# Machine-learning estimates for possibly hypothetical materials (not simulated directly)

Task: estimate the ML-r2SCAN shifted to the HSE06 gap result for monoclinic Zr₃Ag₈GeTe₃Se₉ (C2/c, No. 15).
Answer: photon energy at which the direct absorption coefficient reaches 1 μm⁻¹ 1.47 eV

Task: estimate the ML-r2SCAN+rVV10 shifted to the HSE06 gap result for monoclinic MnSb₂Se₄ (C2/m, No. 12).
Answer: photon energy at which the direct absorption coefficient reaches 1 μm⁻¹ 1.62 eV

Task: estimate the ML-r2SCAN+rVV10 shifted to the HSE06 gap result for monoclinic AgMgInSe₃ (Cm, No. 8).
Answer: photon energy at which the direct absorption coefficient reaches 1 μm⁻¹ 1.37 eV

Task: estimate the ML-r2SCAN shifted to the HSE06 gap result for rhombohedral BiIn₃₁O₄₈ (R3, No. 146).
Answer: photon energy at which the direct absorption coefficient reaches 1 μm⁻¹ 2.96 eV

Q: What does ML-r2SCAN+U shifted to the HSE06 gap give for PbSb2O6-type manganese antimonate?
A: The photon energy at which the direct absorption coefficient reaches 1 μm⁻¹ is 3.63 eV.

Q: What does ML-r2SCAN+rVV10 shifted to the HSE06 gap give for triclinic NaPS₄ (P1̄, No. 2)?
A: The photon energy at which the direct absorption coefficient reaches 1 μm⁻¹ is 3.31 eV.

Q: What does ML-r2SCAN+rVV10 shifted to the HSE06 gap give for GaGeSe (R-3m)?
A: The photon energy at which the direct absorption coefficient reaches 1 μm⁻¹ is 1.32 eV.

Q: What does ML-r2SCAN+rVV10 shifted to the HSE06 gap give for triclinic Si₁₀H₄O₂S₄ (P1̄, No. 2)?
A: The photon energy at which the direct absorption coefficient reaches 1 μm⁻¹ is 2.29 eV.

Task: estimate the ML-r2SCAN shifted to the HSE06 gap result for Na6F4O (Cmcm).
Answer: photon energy at which the direct absorption coefficient reaches 1 μm⁻¹ 4.27 eV

Task: estimate the ML-r2SCAN+U+rVV10 shifted to the HSE06 gap result for orthorhombic CeB₂O₄F (Pbca, No. 61).
Answer: photon energy at which the direct absorption coefficient reaches 1 μm⁻¹ 6.23 eV

Q: What does ML-r2SCAN shifted to the HSE06 gap give for monoclinic MgSnS₃ (P2₁/m, No. 11)?
A: The photon energy at which the direct absorption coefficient reaches 1 μm⁻¹ is 2.31 eV.

Task: estimate the ML-r2SCAN+rVV10 shifted to the HSE06 gap result for triclinic Ge₁₄H₃₂B₂CoO₁₈ (P1̄, No. 2).
Answer: photon energy at which the direct absorption coefficient reaches 1 μm⁻¹ 4.51 eV